These calculated values have been blurred a little, so none is exact.

Approximate LDA (VASP, on a learned potential's structure, mesh ang: 31.5) predicts the E_seg per defect for the S-doped Rh Σ11(113) grain boundary (substitution at the loose site) to be about -0.84 eV.
As for the C- and S-decorated Σ5(310) CSL boundary in Cu (configuration 2, C in interstitial position 2, S on the compressed host site), the E_seg per defect with approximate r²SCAN (VASP, on a learned potential's structure, cutoff ev: 450, mesh ang: 32) comes out at -0.5 eV.
The E_seg per defect that approximate DFT (r2SCAN) assigns to a Ru (10-12) GB with C and S co-segregated to interstice 3 and the compressed substitutional site respectively is -1.52 eV.
The entry for the Σ13(134) Ir grain boundary co-doped with C in interstitial position 3, F on the open Ir site and N on the tight Ir site records the approximate r²SCAN (Ansatz, on a learned potential's structure, coarse mesh, relaxed ang: 6.5) E_seg per defect as about -0.61 eV.
If you need the E_seg per defect for a vacancy-containing (11-22) grain boundary in ruthenium (expanded site and compressed site both vacant), approximate DFT (r2SCAN) gives -1.8 eV.
When a Σ3(112) grain boundary in Ir with B in hole 1 is treated with approximate DFT (r2SCAN), the E_seg per defect is -2.09 eV.
In approximate r²SCAN (VASP, on a learned potential's structure, cutoff ev: 450, mesh ang: 32, semicore: True), the E_seg per defect associated with the Mo Σ5(310) GB with one vacancy at its large-volume site and another at its small-volume site is -3.03 eV.
Note that the approximate DFT (r2SCAN) E_seg per defect for a Mo Σ3(111) grain boundary with a vacancy at the loose site is -2.98 eV.
Property: E_seg per defect; system: a Σ3 twist (110) grain boundary in Mo with N in hole 1; approximate r²SCAN (Ansatz, on a learned potential's structure, mesh ang: 32) value: -0.5 eV.
The E_seg per defect that approximate DFT (r2SCAN) assigns to the Σ5(210) grain boundary of Co doped interstitially with B at site 1 is about -1.9 eV.
Within the approximate r²SCAN (Ansatz, on a learned potential's structure, mesh ang: 32) approximation, the E_seg per defect for the molybdenum Σ = 3 (112) boundary with one compressed-site vacancy per 4-fold supercell takes the value about -0.1 eV.
Entry for a Σ9(114) boundary in molybdenum with sulfur substituting for the host atom at the large-volume site: approximate DFT (r2SCAN) E_seg per defect = -1.76 eV.
The approximate HSE06 (Ansatz, on a learned potential's structure, coarse mesh) result for the E_seg per defect of a (11-24) Ru GB with C solute in interstitial void 2 is -1.66 eV.
The approximate r²SCAN (Ansatz, relaxing) number for the E_seg per defect of a (11-22) grain boundary of ruthenium whose interstitial holes 2 and 3 are both filled by C is about -0.57 eV.
When a Σ17(223) grain boundary in Cu with S for its roomy atom, in a 2-fold cell is treated with approximate r²SCAN (VASP, on a learned potential's structure, coarse mesh), the E_seg per defect is 0.02 eV.
